These calculated values have been blurred a little, so none is exact

approximate r2SCAN predicts that H<sub>i</sub> diffusion in hexagonal WS<sub>2</sub> (#194) (bulk 2H, q = -1) (remark: r2SCAN's barrier changed by -0.10 eV from the smaller supercell to the larger, so it may not be converged in the cell's size) has a migration barrier in the (0 0 1) plane of 0.9 eV.